ML estimates for known or invented materials (not first-principles results).

## a-Zr23La9.4Hf2.4O65.1
ML-r²SCAN results
remark: a learned potential made the glass
ε_s: 24.1

## BaCaTe4 (P4/nbm), F on Te's site, in the growth that favours it most
ML-r²SCAN+rVV10 with HSE06 band edges results
remark: further charges may be stable
E_form (E_F at midgap): 1.27 eV

## ordered Hf0.5Ti1.5Ga (Fmm2), (113) slab
ML-r²SCAN results
surface energy per unit area: 2.02 J/m2

## PdSb5 (Cmmm)
ML-r²SCAN+rVV10 results
estimated energy gap: 0.00 eV

## Ni(111)/TiO2-terminated BaTiO3(001) (cubic perovskite structure)
ML-r²SCAN+rVV10 with HSE06 band edges results
n-type barrier height: 0.14 eV

## CuZn(110)/InTaO4(010) (wolframite structure)
ML-r²SCAN+rVV10 with HSE06 band edges results
n-type barrier height: 1.84 eV

## Mg3Sc2TiCuNi3Rh (Cm)
ML-r²SCAN results
ω_p: 3.63 eV

## Ge(SeO3)2 (Cc)
ML-r²SCAN results
electron effective mass: 1.31 m_0

## Sr2RhAs (P21/m)
ML-r²SCAN+rVV10 results
modulus of elasticity in shear: 21.8 GPa

## CsSr2SeO4F6 (Cmce)
ML-HSE06 results
ε_∞: 2.28

## AlGaAs2/a-B2Sn2O7 interface
ML-r²SCAN with hybrid band edges results
remark: a learned potential made the glass; this method failed a lab check
conduction band step from AlGaAs2 to B2Sn2O7: -0.59 eV

## NaVO3 (C2/c), (310) slab, from the bulk band edges
ML-r²SCAN results
ionization energy: 8.09 eV